* trigonal Ta2BaO6 [P-31m]: ML-r2SCAN shifted to the HSE06 gap zero-frequency electronic refractive index 1.9
* monoclinic ordered CsTbBeSe0.75S2.25 [P21/m]: ML-r2SCAN+rVV10 shifted to the HSE06 gap zero-frequency electronic refractive index 2.2
* rhombohedral InCsTe2 [R-3m]: ML-r2SCAN+rVV10 shifted to the HSE06 gap zero-frequency electronic refractive index 2.8
* monoclinic Al3CsS5 [P21/c]: ML-r2SCAN+rVV10 shifted to the HSE06 gap zero-frequency electronic refractive index 2.0
* monoclinic TcCoCl6 [C2/m]: ML-r2SCAN+U+rVV10 shifted to the HSE06 gap zero-frequency electronic refractive index 2.1
* trigonal Pu2ThCa3O9 [P-3m1]: ML-r2SCAN shifted to the HSE06 gap zero-frequency electronic refractive index 2.0
* triclinic Ge14H15O22S4Ga3 [P-1]: ML-r2SCAN+rVV10 shifted to the HSE06 gap zero-frequency electronic refractive index 1.9
* Cu3AuS2 [R32]: ML-r2SCAN shifted to the HSE06 gap zero-frequency electronic refractive index 2.7
* monoclinic Sr4SiS6 [Cc]: ML-r2SCAN shifted to the HSE06 gap zero-frequency electronic refractive index 2.1
* orthorhombic AgTl2RbBr4 [Cmcm]: ML-r2SCAN+rVV10 shifted to the HSE06 gap zero-frequency electronic refractive index 2.0
* orthorhombic CrW2O6 [Cmce]: ML-r2SCAN+U+rVV10 shifted to the HSE06 gap zero-frequency electronic refractive index 3.0
* monoclinic CeHgK2O4 [P2/m]: ML-r2SCAN+U shifted to the HSE06 gap zero-frequency electronic refractive index 2.0
* K2Ge4O9 [P63/m]: ML-r2SCAN shifted to the HSE06 gap zero-frequency electronic refractive index 1.7
* tetragonal MoBi14O24 [I4/m]: ML-r2SCAN shifted to the HSE06 gap + SOC zero-frequency electronic refractive index 2.5
* orthorhombic ordered Cs0.25Li0.25K0.5Br [I222]: ML-r2SCAN+rVV10 shifted to the HSE06 gap zero-frequency electronic refractive index 1.6
* ScBi7Ti6O24 [P1]: ML-r2SCAN shifted to the HSE06 gap + SOC zero-frequency electronic refractive index 2.4
* SrGa2Se2S2 [Cccm]: ML-r2SCAN+rVV10 shifted to the HSE06 gap zero-frequency electronic refractive index 2.3
* BaFe2(V2O7)2 [P21]: ML-r2SCAN+U shifted to the HSE06 gap zero-frequency electronic refractive index 2.0
* RbSrTaS4 [P21/m]: ML-r2SCAN+rVV10 shifted to the HSE06 gap zero-frequency electronic refractive index 2.1
* Cu2ZrSe3 [C2/m]: ML-r2SCAN shifted to the HSE06 gap zero-frequency electronic refractive index 3.2
* trigonal Mn2CoRbO6 [P-31m]: ML-r2SCAN+U shifted to the HSE06 gap zero-frequency electronic refractive index 2.1
* monoclinic Mn2SnS6 [C2/m]: ML-r2SCAN+U+rVV10 shifted to the HSE06 gap zero-frequency electronic refractive index 3.3
* monoclinic TaTl2LiS4 [C2]: ML-r2SCAN+rVV10 shifted to the HSE06 gap zero-frequency electronic refractive index 2.5
* orthorhombic YLiSiCN4 [Pbcn]: ML-r2SCAN shifted to the HSE06 gap zero-frequency electronic refractive index 2.0
* monoclinic ThLi2Fr2Te4 [C2/m]: ML-r2SCAN+rVV10 shifted to the HSE06 gap zero-frequency electronic refractive index 2.4
* triclinic C2H4ONF [P-1]: ML-r2SCAN+rVV10 shifted to the HSE06 gap zero-frequency electronic refractive index 1.56
* orthorhombic AsSF3 [Cmcm]: ML-r2SCAN+rVV10 shifted to the HSE06 gap zero-frequency electronic refractive index 1.8
* orthorhombic N2H8ZnF4 [Pnma]: ML-r2SCAN+rVV10 shifted to the HSE06 gap zero-frequency electronic refractive index 1.49
* trigonal WCoLuNaO6 [P3]: ML-r2SCAN+U shifted to the HSE06 gap zero-frequency electronic refractive index 2.1
* tetragonal Sr2GeO4 [I4/mmm]: ML-r2SCAN+U shifted to the HSE06 gap zero-frequency electronic refractive index 1.9
* tetragonal SnHg4S5 [I4]: ML-r2SCAN+rVV10 shifted to the HSE06 gap zero-frequency electronic refractive index 3.1
* trigonal ZrAl2Ba3O8 [P-3m1]: ML-r2SCAN+U shifted to the HSE06 gap zero-frequency electronic refractive index 1.9